Predictions of a model fitted to DFT for materials that may not exist:

Te0.97Sc0.03O1.729N0.171 glass; an ML model of a learned potential; density ρ: 4.69 g/cm3
ZnCdSe (43.75% Zn)/MgSeTe (25% Te) heterojunction on a (001) InP substrate; ML-HSE06 + SOC (remark: this method failed a lab check); valence band lineup (Zn0.4375Cd0.5625Se measured from MgSe0.75Te0.25): 0.14 eV